Output of a DFT surrogate for materials that may not exist (not calculations)

Q: What does ML-r²SCAN give for largely disordered BeTi on amorphous Al2O3 (remark: a learned potential made the glass)?
A: The unrelaxed work of separation is 4.01 J/m².